Machine-learning estimates for materials that may not exist (not first-principles results):

[ML-r2SCAN and r2SCAN+rVV10] CdCa2Bi2 [P-3m1]: electronic contribution to the dielectric constant = 14.2
[ML-r2SCAN+U+rVV10] MnFeO2 [I-42d]: modulus of rigidity = 23.0 GPa
[ML-r²SCAN] ErSF [P4/nmm]: static dielectric constant ε0 = 15.7
[ML-r²SCAN] Se in Ni at 750 K: ΔG_seg at grain boundaries = -0.89 eV
[ML-r²SCAN] body-centered cubic elemental tantalum, dilute solid solution of nitrogen: enthalpy of dissolution of the solute from its elemental form = -0.73 eV
[ML-r2SCAN with HSE06 band edges] ScNi2Ga/diamond(110) Schottky contact (remark: this method failed a lab check): φBn = 4.21 eV
[ML-r2SCAN+rVV10] Sb2O2(SeO3) [P1]: static dielectric constant ε0 = 20.3
[ML-r2SCAN+rVV10 with HSE06 band edges] monolayer phosphorene on MoSi2(110) (remark: this method failed a lab check): φBn = 0.50 eV
[ML-r²SCAN] LaZr3Ni8 [R3m]: formation energy from the elements = -0.35 eV atom⁻¹
[ML-HSE] MgCrF4 [C2/m]: estimated VBM–CBM gap = 4.31 eV
[ML-r²SCAN] a-TeO2-SiO2-ZrO2-Y2O3 (molar ratio 37.2:34:22.3:6.4) (remark: a learned potential made the glass): ε(0) = 12.6
[ML-r2SCAN+rVV10] InAlP2S8 [P222]: mh* = 2.32 m₀
[ML-r2SCAN+rVV10] ZnGaSe2 [I-42m] (remark: without LO-TO splitting): highest-frequency Γ mode without LO–TO splitting = 236 1/cm
[ML-HSE] Tl2V2O7 [P2_1/c]: estimated VBM–CBM gap = 3.32 eV
[ML-r2SCAN, quasi-harmonic to first order] CaBe2P2 [P-3m1]: mean linear thermal expansion coefficient at 300 K from r2SCAN = 11.1 ppm/K
[ML-r²SCAN] HoB2C2 [P4/mbm]: bulk resistivity at room temperature = 16.8 uOhm cm
[ML-r²SCAN] Rb2K2ZnIn2As4 [Pccm]: modulus of rigidity = 12.0 GPa
[ML-r²SCAN] a-Al2O3/Cd3Ir interface (remark: a learned potential made the glass): unrelaxed work of separation = 0.68 J/m2
[ML-r²SCAN] Y2(TiN2)3 [C2/m], one titanium and one nitrogen atom with their lattice sites swapped, charge: 0: swap energy ΔE_swap for two nearby atoms = 6.98 eV
[ML-HSE] Li2SrCoO4 [I-42m]: electronic contribution to the dielectric constant = 4.01
[ML-r2SCAN+rVV10 with HSE06 band edges] tetragonal Cu2HgSiTe4(001) covered by monoclinic ZnV2O6(201): VBM of ZnV2O6 relative to Cu2HgSiTe4 = -3.18 eV
[an ML model of a dielectric-dependent hybrid with spin–orbit coupling] SrZrO3/NaSbO3 grown on SrHfO3(001) (remark: this method failed a lab check): VBM of SrZrO3 relative to NaSbO3 = -0.12 eV
[ML-HSE06 with spin–orbit coupling] Ga0.5625Al0.4375As/ZnSe grown on GaAs(001) (remark: this method failed a lab check): VBM of Al0.4375Ga0.5625As relative to ZnSe = 0.72 eV
[ML-r2SCAN with HSE06 band edges] CoSbS3 [Pnma], v_Sb defect, under the most favorable growth conditions for the defect (remark: further charges may be stable): energy of defect formation with the Fermi level at the gap centre = 1.06 eV
[ML-r2SCAN+rVV10] a-Te53Na36Sb11 (remark: a learned potential made the glass): mass density ρm = 4.98 g/cc
[ML-HSE06 with spin-orbit coupling where it matters, over all directions] SrGeO2(OH)2 [Fdd2]: CBM effective mass = 0.43 m₀
[ML-r²SCAN] KRbSrCl4 [Cc]: estimated VBM–CBM gap = 5.68 eV
[ML-r2SCAN+rVV10 with HSE06 band edges] bcc Ta(100)/trigonal La2O3(01-11) stack (remark: this method failed a lab check): φBn = 1.07 eV
[ML-DD-RSH-CAM] NdHf7Cd7GaO24 [P-1], interstitial Hf (remark: further charges may be stable; 4f levels left out): acceptor ionization energy (0/−1) = 5.29 eV
[ML-r²SCAN] LaPt3As [I4mm], (102) surface plane: electron work function = 4.10 eV
[ML-r²SCAN] NiPtSb4 [P2/m]: Drude plasma frequency = 4.25 eV
[ML-r²SCAN] LiAu3ZnP2S7 [P1], (010) surface: surface energy σ = 0.22 J/m2